These calculated values have been blurred a little, so none is exact.

For the InP/In$_{0.625}$Ga$_{0.375}$As$_{0.8125}$P$_{0.1875}$ heterojunction (substrate: AlAs$_{0.5}$Sb$_{0.5}$(001)), we find the approximate HSE06 + spin-orbit coupling band offset CBM(In$_{0.625}$Ga$_{0.375}$As$_{0.8125}$P$_{0.1875}$) − CBM(InP) to be about -0.18 eV.
Using approximate PBE0, we find that the acceptor ionization energy (0/-) for a Ti$_{Hf}$-Al$_{Hf}$ pair in ZrHfO$_{4}$ (Pc, chemically ordered alloy) (remark: Al_Hf–Ti_Hf can rearrange into a lower defect) is 1.2 eV.
For a C$_{As}$-C$_{As}$ pair in CuAu-I ordered GaInAs$_{2}$ (chemically ordered alloy) (remark: the host may rearrange around C_As–C_As(0)), approximate HSE06 hybrid DFT gives the E$_{bind}$ (neutral defects, positive means attraction) as 0.87 eV.
For the 2D heterostructure PtSeTe/SnS$_{2}$ (remark: unreliable, as it has next to no gap), the band offset CBM(PtSeTe) − CBM(SnS$_{2}$) at the approximate r2SCAN+rVV10 with HSE06 band edges level of theory is 0.99 eV.
In the case of a Pd(001) coating on Na$_{2}$O(111) (antifluorite type) (remark: this method failed a lab check: a work of adhesion's change between two substrates), the interfacial cleavage energy from approximate r2SCAN+rVV10 is about 1.11 J/m^2.
We consider the In$_{0.25}$Ga$_{0.75}$As/GaAs(001) heterojunction with an interfacial H interstitial (1.56×10¹⁴ cm⁻²), for which the approximate r2SCAN meta-GGA energy change on moving the impurity from the interior of GaAs to the interior of In$_{0.25}$Ga$_{0.75}$As is -0.22 eV.
